Surrogate-model predictions

## monoclinic IGZO in P2/m, Si_In-Mn_Zn associate, an ordered alloy
surrogate HSE06 results
pair binding energy for E_F at the CBM (energy cost of separating the pair): 0.06 eV